Estimates, from a fitted model

# ML-estimated ε_0
CuSSc2Se6Sm2 | 19.0
GaNdS3 | 17.5
DySe6TaTi | 35.7
MoO4Te | 20.1
H0.624Li2.496O4P | 5.7
CaO15Pt4Si5 (#2) | 6.7
BaO3Y | 24.2
Ga2MgO6Sn | 11.1
HoSnF7 | 6.4
CCu2O10Y4 | 14.1
AuCNO | 5.5
CoHfO3 | 17.8
O2RbTb | 13.2
Ni3O4 | 9.2
GeK2O7Ta2 | 57
Cd1.5Mg0.5Si | 25.7